| Compound | Symmetry | System | Theory | Result |
|---|---|---|---|---|
| YVI5 | P-3 | at 300 K | ML-r2SCAN+U+rVV10 | isotopically pure lattice thermal conductivity 1.33 W/(m K) |
| Mg7GeN6 | Ibam | (010) surface | ML-r2SCAN | surface energy 1.38 J/m2 |